- Ti-terminated orthorhombic perovskite-type CaTiO₃(010) with an Ag(111) overlayer: ML-r2SCAN+rVV10 (remark: this method failed a lab check) work of adhesion (lesser of the work of separation and twice the metal surface energy) 0.82 J m⁻²
- MnP-type NiGe(011) with a Re(0001) overlayer: ML-r2SCAN+rVV10 (remark: this method failed a lab check) work of adhesion (lesser of the work of separation and twice the metal surface energy) 3.30 J m⁻²
- bixbyite-type Sc₂O₃(110) with a Ba(110) overlayer: ML-r2SCAN+rVV10 (remark: this method failed a lab check) work of adhesion (lesser of the work of separation and twice the metal surface energy) 0.78 J m⁻²
- anti-CdI2-type Nb₂C(0001) with a Pb(001) overlayer: ML-r2SCAN+rVV10 (remark: this method failed a lab check) work of adhesion (lesser of the work of separation and twice the metal surface energy) 0.93 J m⁻²
- ZrO₂(−111) (baddeleyite type) with an Al₃Sc(111) overlayer: ML-r2SCAN+rVV10 (remark: this method failed a lab check) work of adhesion (lesser of the work of separation and twice the metal surface energy) 1.24 J m⁻²
- Al(111) on LaScO3(100) (orthorhombic perovskite structure): ML-r2SCAN+rVV10 (remark: this method failed a lab check) work of adhesion (lesser of the work of separation and twice the metal surface energy) 1.25 J m⁻²
- rhombohedral perovskite-type LaAlO₃(11−20) with a Ca(111) overlayer: ML-r2SCAN+rVV10 (remark: this method failed a lab check) work of adhesion (lesser of the work of separation and twice the metal surface energy) 1.12 J m⁻²
- orthorhombic perovskite-type LaScO₃(010) with a CuAu(101) overlayer: ML-r2SCAN+rVV10 (remark: this method failed a lab check) work of adhesion (lesser of the work of separation and twice the metal surface energy) 1.20 J m⁻²
- VSi-terminated A15-type V₃Si(001) with a Pb(111) overlayer: ML-r2SCAN+rVV10 (remark: this method failed a lab check) work of adhesion (lesser of the work of separation and twice the metal surface energy) 0.92 J m⁻²
- ruthenium diboride-type RuB₂(210) with an Al(001) overlayer: ML-r2SCAN+rVV10 (remark: this method failed a lab check) work of adhesion (lesser of the work of separation and twice the metal surface energy) 2.38 J m⁻²
- rock salt-type HfN(110) with a W(110) overlayer: ML-r2SCAN+rVV10 (remark: this method failed a lab check) work of adhesion (lesser of the work of separation and twice the metal surface energy) 4.25 J m⁻²
- rock salt-type ZrN(110) with a Pt₃Sn(111) overlayer: ML-r2SCAN+rVV10 (remark: this method failed a lab check) work of adhesion (lesser of the work of separation and twice the metal surface energy) 3.32 J m⁻²
- matlockite-type LaOBr(001) with a CuPd(110) overlayer: ML-r2SCAN+rVV10 (remark: this method failed a lab check) work of adhesion (lesser of the work of separation and twice the metal surface energy) 0.56 J m⁻²
- rhombohedral perovskite-type LaAlO₃(11−20) with a Zn(0001) overlayer: ML-r2SCAN+rVV10 (remark: this method failed a lab check) work of adhesion (lesser of the work of separation and twice the metal surface energy) 0.76 J m⁻²
- orthorhombic perovskite-type LaInO₃(001) with a Pd(111) overlayer: ML-r2SCAN+rVV10 (remark: this method failed a lab check) work of adhesion (lesser of the work of separation and twice the metal surface energy) 1.67 J m⁻²
- Si₃N₄(0001) (α-silicon nitride type) with a Pt₃Sn(111) overlayer: ML-r2SCAN+rVV10 (remark: this method failed a lab check) work of adhesion (lesser of the work of separation and twice the metal surface energy) 2.01 J m⁻²